Estimates for ideal, clean interfaces

I4/mcm TiSb2(101) on Fd-3m Si(111) by surrogate r2SCAN+rVV10 (remark: this method failed a lab check: work of separation) => work of interfacial separation 1.98 J/m^2
MoO2 (100)/Al (001) interface by surrogate r2SCAN+rVV10 (remark: this method has passed no lab check, and failed one on pairs that react) => work of separation (WoS) 2.2 J/m^2
ZrIr3 (111)/Hf2Ge (112) interface by surrogate r2SCAN+rVV10 => work of interfacial separation 4.55 J/m^2
TaAs (103)/KLaTe2 (10-14) interface by surrogate r2SCAN+rVV10 (remark: this method failed a lab check: work of separation) => work of interfacial separation 0.5 J/m^2
Ag (111)/PdAs2 (111) interface by surrogate r2SCAN+rVV10 => work of interfacial separation 1.83 J/m^2
Ir(111) on Ca-ended CaTiO3(010) (orthorhombic perovskite structure) by surrogate r2SCAN+rVV10 (remark: this method failed a lab check: a work of adhesion's change between two substrates) => work of separation (WoS) 1.22 J/m^2
Co2FeGa (100)/PdSb2 (100) interface by surrogate r2SCAN+rVV10 => work of interfacial separation 2.47 J/m^2
MgF2 (100)/Pb (001) interface by surrogate r2SCAN+rVV10 (remark: this method failed a lab check: a work of adhesion's change between two substrates) => work of separation (WoS) 0.28 J/m^2